# Properties predicted by machine learning for known or invented materials (not first-principles results)

Calculations on W₈Ni in I4/mmm with ML-r²SCAN yield a reflectivity (450 nm) of 54.0 %.

Calculations on La₂CuZn₃ in Cmcm with ML-r²SCAN yield a reflectivity (450 nm) of 59.8 %.